Machine-learning estimates, not calculations

crystal, theory, remark, interface separation energy [J/m²]
film of fcc Au(110) on orthorhombic LaInO3(001), ML-predicted r2SCAN+rVV10, this method failed a lab check: work of separation, 1.31